Machine-learning estimates, not calculations

## BaAg5(11-21) [P6/mmm] grown on Nb3Au(100) [Pm-3n]
estimated r2SCAN+rVV10 results
work of separation: 2.49 J m-2

## ZrO2(100) [P42/nmc] grown on BaAl2O4(0001) [P6322]
estimated r2SCAN+rVV10 results
work of separation: 2.08 J m-2

## Fm-3m K2SiF6(111) on Cmcm BaPdS2(110)
estimated r2SCAN+rVV10 results
work of separation: 0.27 J m-2

## I4/mcm Cr5B3(101) on Fm-3m Co2FeAl(110)
estimated r2SCAN+rVV10 results
work of separation: 4.67 J m-2

## La(001) on Y-ended YB2(11−21) (aluminium diboride structure)
estimated r2SCAN+rVV10 results
remark: this method has passed no lab check, and failed one on pairs that react
work of separation: 1.72 J m-2

## Ti(0001) [P63/mmc] grown on Ru2Si(001) [Pnma]
estimated r2SCAN+rVV10 results
work of separation: 5.5 J m-2

## Sc3InN(100) [Pm-3m] grown on CaCl2(100) [Pnnm]
estimated r2SCAN+rVV10 results
remark: this method failed a lab check: work of separation
work of separation: 0.49 J m-2

## Fm-3m LaSe(100) on P6/mmm YB2(10-11)
estimated r2SCAN+rVV10 results
work of separation: 1.32 J m-2